## MnSc3O7 (P21)
ML-r2SCAN+U results
remark: without LO-TO splitting
highest zone-center phonon: 746 cm⁻¹